Estimates, from a fitted model

Panel (b): Er0.1La0.9, room-temperature ML-estimated volume modulus 29 GPa.